Machine-learning estimates for real and hypothetical materials (not first-principles results)

ML-DFT (r2SCAN) run on Hf2ScCuSn2 in P3m1 finished: crystal binding energy relative to isolated atoms = 5.0 eV per atom
ML-DFT (r2SCAN) run on Y2CrPtAs2O2 in P-4m2 finished: crystal binding energy relative to isolated atoms = 5.7 eV per atom
ML-DFT (r2SCAN) run on TiNi4Zn5 in P4/mmm finished: crystal binding energy relative to isolated atoms = 3.3 eV per atom
ML-DFT (r2SCAN) run on LaYPaTaO8 in P-1 finished: crystal binding energy relative to isolated atoms = 7.5 eV per atom
ML-DFT (r2SCAN) run on Ba2TaPd9 in P6_3mc finished: crystal binding energy relative to isolated atoms = 4.5 eV per atom
ML-DFT (r2SCAN) run on Sc8Co5TePt6 in C2/m finished: crystal binding energy relative to isolated atoms = 5.5 eV per atom
ML-DFT (r2SCAN) run on BaZr5O11 in P2_1/c finished: crystal binding energy relative to isolated atoms = 7.3 eV per atom
ML-r2SCAN+rVV10 run on CsRb2LiCeCd2Br11 in P2_12_12_1 finished: crystal binding energy relative to isolated atoms = 3.2 eV per atom
ML-DFT (r2SCAN) run on La2Lu3Sc2Ge10Ir4 in I-43m finished: crystal binding energy relative to isolated atoms = 5.5 eV per atom
ML-DFT (r2SCAN) run on LaAuGaGe2 in I-4m2 finished: crystal binding energy relative to isolated atoms = 4.1 eV per atom
ML-DFT (r2SCAN) run on TiWO4 in P2_1/c finished: crystal binding energy relative to isolated atoms = 6.7 eV per atom
ML-DFT (r2SCAN) run on MnCuAl in C2/m finished: crystal binding energy relative to isolated atoms = 3.8 eV per atom